Neural-network predictions for materials that may not exist (not simulated directly):

Formula & Space group & Theory & DOS at the Fermi level [per eV per atom] \\
\hline
La1 Rh4 Sb4 Sr2 & Pm & ML-DFT (r2SCAN) & 0.534 \\